## Lu4Ta3Se in Cmmm
ML-r²SCAN results
electrical resistivity at 300 K: 81 uOhm cm

## Mg$_{3}$Au$_{13}$ in P4mm
ML-r²SCAN results
elastic shear modulus: 23.5 GPa

## Sr$_{8}$Ge$_{14}$PtO$_{38}$ in P2/c
ML-r²SCAN results
isotopically pure average lattice thermal conductivity at 300 K (r2SCAN, BTE): 1.56 W/mK

## amorphous Zn72Ge18Al10 oxide
ML-r2SCAN+rVV10 results
remark: a learned potential made the glass
modulus of elasticity: 89 GPa

## crystalline MoNi gate on SiO$_{2}$
ML-r²SCAN results
remark: a learned potential made the glass
work per unit area to separate the interface without relaxation: 1.46 J/m²

## ScMgPt$_{6}$ in P4/mmm
ML-PBEsol with spin–orbit coupling results
electrical resistivity at 300 K: 19.3 uOhm cm

## Sc$_{2}$Bi(103) surface in I4/mmm
ML-r²SCAN results
vacuum work function: 3.56 eV

## Nd$_{4}$EuOS$_{6}$ in P6$_{3}$mc
ML-r2SCAN and HSE06 results
electronic dielectric constant: 6.08

## P4mm PbTiO3(210) on Cmce Bi2TeO6(010)
ML-r2SCAN+rVV10 with HSE06 band edges results
valence-band offset (PbTiO$_{3}$ minus Bi$_{2}$TeO$_{6}$): 1.15 eV

## ordered Cs$_{1.25}$Li$_{0.75}$PaTe$_{2.25}$S$_{0.75}$ in P-1
ML-r2SCAN and r2SCAN+rVV10 results
electronic dielectric constant: 6.02

## Ni$_{2}$RhSe$_{8}$O$_{4}$ in P2$_{1}$/c
ML-r2SCAN+D4 results
elastic shear modulus: 18.7 GPa

## Ge$_{5}$Ir(010) surface in Cmmm
an ML model of the study of adsorption in HSE06+D4 (starting from r2SCAN's structures) results
ΔE$_{ads}$ of H (HSE06-D4): -0.21 eV

## Fe5Cd6Ga in Immm
ML-r²SCAN results
formation energy from the elements: 0.19 eV atom⁻¹

## Mg3WN4 in Pmn21, neutral Mg vacancy, Mg-rich
ML-r²SCAN results
defect formation enthalpy ΔH$_{f}$: 7.06 eV

## Mg2Ir5TiSe2 in P4/mbm, (111) surface
ML-r²SCAN results
surface formation energy: 1.10 J/m²

## Cu2WS4 in I-42m, interstitial H
an ML model of the study of a defect (r2SCAN+rVV10, against HSE06's band edges) results
remark: further charges may be stable
defect formation energy (DFE) with E$_{F}$ at the center of the band gap, under defect-favoring growth conditions: 1.83 eV